Estimated by a model fitted to DFT

Compound; Functional; Remark; Result
orthorhombic IrGe(001)/monoclinic strontium dialuminate (100) junction; surrogate r2SCAN+rVV10; this method failed a lab check: work of separation; work of separation per unit area 0.85 J/m^2
orthorhombic Nb3B4(001)/hexagonal BaAgSb(10-12) junction; surrogate r2SCAN+rVV10; this method failed a lab check: work of separation; work of separation per unit area 1.95 J/m^2
tetragonal pentavanadium trisilicide (100)/tetragonal magnesium fluoride (100) junction; surrogate r2SCAN+rVV10; this method failed a lab check: work of separation; work of separation per unit area 0.96 J/m^2
cubic holmium monosulfide (100)/monoclinic bismuth oxide (10-1) junction; surrogate r2SCAN+rVV10; this method failed a lab check: work of separation; work of separation per unit area 1.31 J/m^2
cubic rhodium(100)/cubic Ir3Ge7(100) junction; surrogate r2SCAN+rVV10; -; work of separation per unit area 4.18 J/m^2
P42/mnm TaO2(110) on I4/mmm Gd2BiO2(101); surrogate r2SCAN+rVV10; -; work of separation per unit area 2.26 J/m^2
cubic potassium(100)/cubic HoHg(100) junction; surrogate r2SCAN+rVV10; -; work of separation per unit area 0.99 J/m^2
sodium(110)/valentinite-type antimony trioxide (100) interface; surrogate r2SCAN+rVV10; this method failed a lab check: a work of adhesion's change between two substrates; interface separation energy 0.42 J/m^2
orthorhombic Sr2Sn(100)/hafnium oxide (010) [Pbca] junction; surrogate r2SCAN+rVV10; -; work of separation per unit area 1.28 J/m^2
Pm-3m YbIn(110) on R-3m RbTmO2(10-14); surrogate r2SCAN+rVV10; this method failed a lab check: work of separation; work of separation per unit area 1.12 J/m^2
cubic TmTl(100)/monoclinic bismuth vanadate (010) junction; surrogate r2SCAN+rVV10; this method failed a lab check: work of separation; work of separation per unit area 3.49 J/m^2
monoclinic cobalt monogermanide (110)/monoclinic tantalum diarsenide (20-1) junction; surrogate r2SCAN+rVV10; -; work of separation per unit area 2.38 J/m^2
orthorhombic calcium zirconate (010)/orthorhombic antimony trisulfide (100) junction; surrogate r2SCAN+rVV10; -; work of separation per unit area 0.56 J/m^2
cubic dititanium carbide (111)/rhombohedral molybdenum disulfide (0001) junction; surrogate r2SCAN+rVV10; this method failed a lab check: work of separation; work of separation per unit area 3.37 J/m^2
orthorhombic chromium monoboride (111)/rhombohedral RbHoSe2(10-11) junction; surrogate r2SCAN+rVV10; this method failed a lab check: work of separation; work of separation per unit area 0.86 J/m^2
tetragonal CoPt(100)/tetragonal Nb4O5(100) junction; surrogate r2SCAN+rVV10; -; work of separation per unit area 3.65 J/m^2
P213 PdGa(110) on P21/m ZrTe3(001); surrogate r2SCAN+rVV10; -; work of separation per unit area 1.14 J/m^2
tetragonal copper indium sulfide (110)/tetragonal zinc germanium phosphide (110) junction; surrogate r2SCAN+rVV10; -; work of separation per unit area 1.68 J/m^2
tetragonal molybdenum disilicide (110)/cubic YRh2(100) junction; surrogate r2SCAN+rVV10; -; work of separation per unit area 3.56 J/m^2
hexagonal Ta2GaC(0001)/cubic rhodium(111) junction; surrogate r2SCAN+rVV10; -; work of separation per unit area 6.28 J/m^2
orthorhombic zirconium disilicide (010)/tetragonal strontium molybdate (112) junction; surrogate r2SCAN+rVV10; this method failed a lab check: work of separation; work of separation per unit area 1.82 J/m^2
tetragonal Ir3Si(101)/orthorhombic tungsten diphosphide (010) junction; surrogate r2SCAN+rVV10; -; work of separation per unit area 3.17 J/m^2
tetragonal Y2BiO2(101)/hexagonal Hf5Si3(0001) junction; surrogate r2SCAN+rVV10; -; work of separation per unit area 2.25 J/m^2
tetragonal CoPt(101)/monoclinic lanthanum oxyorthosilicate (010) junction; surrogate r2SCAN+rVV10; this method failed a lab check: work of separation; work of separation per unit area 1.14 J/m^2